Approximate values from a learned model for materials that may not exist (not first-principles results):

We ran ML-DFT (r2SCAN) on Cs3BeH5 (space group I4/mcm, #140) (remark: without LO-TO splitting) and found that its highest-frequency Γ mode without LO–TO splitting is 1606 cm^-1. We ran ML-r2SCAN+rVV10 on Rb3Ac2BiS6 (space group C2/m) (remark: without LO-TO splitting) and found that its highest-frequency Γ mode without LO–TO splitting is 257 cm^-1. When Pb3Tl2Se6 (space group Fddd, #70) is calculated with ML-r2SCAN+rVV10 (remark: without LO-TO splitting), the highest-frequency Γ mode without LO–TO splitting is 169 cm^-1. We ran ML-DFT (r2SCAN) on Ga3AlN4 (space group I-42m, #121) (remark: without LO-TO splitting) and found that its highest-frequency Γ mode without LO–TO splitting is 708 cm^-1. We ran ML-DFT (r2SCAN) on Y4Ti4Nb3VO24 (space group P1) (remark: without LO-TO splitting) and found that its highest-frequency Γ mode without LO–TO splitting is 901 cm^-1. We ran ML-r2SCAN+U on Tl2CoV2O7 (space group P-1) (remark: without LO-TO splitting) and found that its highest-frequency Γ mode without LO–TO splitting is 923 cm^-1. When Ti9Al4Fe2GeMo6 (space group R3) is calculated with ML-DFT (r2SCAN) (remark: without LO-TO splitting), the highest-frequency Γ mode without LO–TO splitting is 361 cm^-1. When KNdNb4O4F16 (space group Pnn2, #34) is calculated with ML-r2SCANh (remark: without LO-TO splitting), the highest-frequency Γ mode without LO–TO splitting is 1012 cm^-1. We ran ML-r2SCAN+rVV10 on NiSe2Br (space group C2/m) (remark: without LO-TO splitting) and found that its highest-frequency Γ mode without LO–TO splitting is 278 cm^-1. When Cu2ScAlS4 (space group P-3m1, #164) is calculated with ML-DFT (r2SCAN) (remark: without LO-TO splitting), the highest-frequency Γ mode without LO–TO splitting is 439 cm^-1. We ran ML-DFT (r2SCAN) on CaNi2PdF12 (space group P2_1/c, #14) (remark: without LO-TO splitting) and found that its highest-frequency Γ mode without LO–TO splitting is 666 cm^-1. We ran ML-r2SCAN+U on YCoO4 (space group P-1, #2) (remark: without LO-TO splitting) and found that its highest-frequency Γ mode without LO–TO splitting is 808 cm^-1. We ran ML-DFT (r2SCAN) on Ba3Ta6Ge4O26 (space group P-62m) (remark: without LO-TO splitting) and found that its highest-frequency Γ mode without LO–TO splitting is 981 cm^-1. We ran ML-DFT (r2SCAN) on Nb2RuPtV2 (space group I-42d) (remark: without LO-TO splitting) and found that its highest-frequency Γ mode without LO–TO splitting is 299 cm^-1. When Ba2ZrGe2Te2O6 (space group P-1, #2) is calculated with ML-DFT (r2SCAN) (remark: without LO-TO splitting), the highest-frequency Γ mode without LO–TO splitting is 839 cm^-1. When AgCuCdSiTe4 (space group I-4, #82) is calculated with ML-DFT (r2SCAN) (remark: without LO-TO splitting), the highest-frequency Γ mode without LO–TO splitting is 338 cm^-1.